Estimates for ideal, clean interfaces

P42/mnm TaO2(100) on Cmc21 MoP2(010) was studied in estimated r²SCAN+rVV10, where its work of separation per unit area equals 1.43 J/m^2.
Within estimated r²SCAN+rVV10, the LiPb (01-12)/MoP (0001) interface is found to have a work of separation per unit area of 2.54 J/m^2.
Within estimated r²SCAN+rVV10, the InS (010)/Ga4GeO8 (20-1) interface is found to have a work of separation per unit area of 0.88 J/m^2.
Within estimated r²SCAN+rVV10, the LaRh2 (111)/LaRu2 (111) interface is found to have a work of separation per unit area of 3.34 J/m^2.
the fcc Co (110)/Nb3B4 (101) interface was studied in estimated r²SCAN+rVV10, where its work of separation per unit area equals 4.5 J/m^2.
Within estimated r²SCAN+rVV10, the Sc5Si3 (10-10)/Pt3Si (10-1) interface is found to have a work of separation per unit area of 4.57 J/m^2.
Within estimated r²SCAN+rVV10, the NaN3 (01-12)/HfSe3 (001) interface is found to have a work of separation per unit area of 0.27 J/m^2.
Within estimated r²SCAN+rVV10, the LaSn3 (110)/HfB2 (10-11) interface is found to have a work of separation per unit area of 2 J/m^2.
Within estimated r²SCAN+rVV10, the V3B2 (110)/LiTl (110) interface is found to have a work of separation per unit area of 2.63 J/m^2.
Within estimated r²SCAN+rVV10, the TiRu (100)/CaMg2Sb2 (0001) interface (remark: this method failed a lab check: work of separation) is found to have a work of separation per unit area of 2.29 J/m^2.
the Th (110)/K2Te (110) interface was studied in estimated r²SCAN+rVV10 (remark: this method failed a lab check: work of separation), where its work of separation per unit area equals 0.61 J/m^2.
Immm V3B4(112) on I-4 BPO4(100) was studied in estimated r²SCAN+rVV10 (remark: this method failed a lab check: work of separation), where its work of separation per unit area equals 0.79 J/m^2.
the LaPt2 (100)/LaRh (010) interface was studied in estimated r²SCAN+rVV10, where its work of separation per unit area equals 2.02 J/m^2.
the BaS (100)/BeO (10-10) interface was studied in estimated r²SCAN+rVV10, where its work of separation per unit area equals 0.97 J/m^2.
Within estimated r²SCAN+rVV10, Pnma TiB(210) on P-3m1 BaMg2P2(10-11) (remark: this method failed a lab check: work of separation) is found to have a work of separation per unit area of 1.45 J/m^2.
Within estimated r²SCAN+rVV10, Cmcm FeAl6(111) on Pc Ag2ZnSiO4(010) (remark: this method failed a lab check: work of separation) is found to have a work of separation per unit area of 2.14 J/m^2.
Within estimated r²SCAN+rVV10, the Rb2O (111)/RbDyO2 (10-11) interface is found to have a work of separation per unit area of 0.47 J/m^2.
the V5Si3 (100)/Cr (100) interface was studied in estimated r²SCAN+rVV10, where its work of separation per unit area equals 3.99 J/m^2.
a film of Ca (111) on olivine-type BeAl2O4 (100) was studied in estimated r²SCAN+rVV10 (remark: this method failed a lab check: a work of adhesion's change between two substrates), where its interface separation energy equals 1.99 J/m^2.
Within estimated r²SCAN+rVV10, the NiSi (011)/Na2O (111) interface (remark: this method failed a lab check: work of separation) is found to have a work of separation per unit area of 1.49 J/m^2.
the Cs2O (0001)/Ge2As2Te5 (0001) interface was studied in estimated r²SCAN+rVV10, where its work of separation per unit area equals 0.48 J/m^2.
the WP2 (010)/LaRh (010) interface was studied in estimated r²SCAN+rVV10, where its work of separation per unit area equals 2.41 J/m^2.
Within estimated r²SCAN+rVV10, the Ga (001)/Na3P (0001) interface (remark: this method failed a lab check: work of separation) is found to have a work of separation per unit area of 1.03 J/m^2.
Within estimated r²SCAN+rVV10, the Ti2N (110)/ZrRh3 (110) interface is found to have a work of separation per unit area of 5.43 J/m^2.
P63/mmc Sr(0001) on Pm-3n Nb3Ge(100) was studied in estimated r²SCAN+rVV10, where its work of separation per unit area equals 1.91 J/m^2.
the ZrTe5 (010)/La4O4Se3 (100) interface was studied in estimated r²SCAN+rVV10 (remark: this method failed a lab check: work of separation), where its work of separation per unit area equals 0.48 J/m^2.
Within estimated r²SCAN+rVV10, P63/mmc AuSn(10-10) on I41/a SrMoO4(101) (remark: this method failed a lab check: work of separation) is found to have a work of separation per unit area of 0.48 J/m^2.
the YZn (110)/IrGe (101) interface was studied in estimated r²SCAN+rVV10, where its work of separation per unit area equals 3.16 J/m^2.
Within estimated r²SCAN+rVV10, the Os (0001)/TiRu (110) interface is found to have a work of separation per unit area of 5.53 J/m^2.
the LaCuOS (001)/BaCu2O2 (001) interface was studied in estimated r²SCAN+rVV10, where its work of separation per unit area equals 1.91 J/m^2.
R-3c Ga2O3(0001) on P63/mmc Na3As(10-10) was studied in estimated r²SCAN+rVV10, where its work of separation per unit area equals 1.83 J/m^2.
the MgAg (110)/trigonal Si3N4 (10-10) interface was studied in estimated r²SCAN+rVV10 (remark: this method failed a lab check: work of separation), where its work of separation per unit area equals 2.17 J/m^2.